Compound, Method, Remark, Electron barrier [eV]
YZn3 on O-terminated diamond(111), ML-r2SCAN with HSE06 band edges, this method failed a lab check, 4.33
film of PtGa2 on O-terminated diamond(111), ML-r2SCAN with HSE06 band edges, this method failed a lab check, 4.33
film of HfIr3 on InAlP2(001), ML-r2SCAN with HSE06 band edges, this method failed a lab check, 0.99
film of SnP3 on 6H-SiC(000-1), ML-r2SCAN with HSE06 band edges, this method failed a lab check, 0.61
WNi4 on BeTe(001), ML-r2SCAN with HSE06 band edges, this method failed a lab check, 2.17
film of ZrAs on GaN(000-1), ML-r2SCAN with HSE06 band edges, this method failed a lab check, 0.16
ScSb on GaP(001), ML-r2SCAN with HSE06 band edges, this method failed a lab check, 1.00
film of HfRh on InGaAs2(001), ML-r2SCAN with HSE06 band edges, this method failed a lab check, -0.16
film of Ti2Ga3 on AlGaAs2(001), ML-r2SCAN with HSE06 band edges, this method failed a lab check, 0.81
film of Eu on O-terminated diamond(001), ML-r2SCAN with HSE06 band edges, this method failed a lab check, 3.70
film of Ca5Si3 on Ge(110), ML-r2SCAN with HSE06 band edges, this method failed a lab check, 0.63
film of PtSn2 on 4H-SiC(0001), ML-r2SCAN with HSE06 band edges, this method failed a lab check, 1.51
"film of ScZn on Si(111), with Ti segregation", ML-r2SCAN with HSE06 band edges, this method failed a lab check, 0.22
film of TiAl on F-terminated diamond(110), ML-r2SCAN with HSE06 band edges, this method failed a lab check, 0.98
film of Os on ZnO(10-10), ML-r2SCAN with HSE06 band edges, this method failed a lab check, 0.26
film of NbB on CdZnTe2(001), ML-r2SCAN with HSE06 band edges, this method failed a lab check, 0.89
film of Ti2In5 on 6H-SiC(000-1), ML-r2SCAN with HSE06 band edges, this method failed a lab check, 1.48
"film of Mg2Au on Si(110), with C segregation", ML-r2SCAN with HSE06 band edges, this method failed a lab check, 0.59
Y2In on c-BN(001), ML-r2SCAN with HSE06 band edges, this method failed a lab check, 3.42
film of Co2Si on AlGaN2(000-1), ML-r2SCAN with HSE06 band edges, this method failed a lab check, 1.90
PdCu on AlGaAs2(001), ML-r2SCAN with HSE06 band edges, this method failed a lab check, 0.95
film of Be on 3C-SiC(001), ML-r2SCAN with HSE06 band edges, this method failed a lab check, 0.18
film of Nb3Ga on GaN(000-1), ML-r2SCAN with HSE06 band edges, this method failed a lab check, 0.78
film of V3Ir on AlN(000-1), ML-r2SCAN with HSE06 band edges, this method failed a lab check, 2.38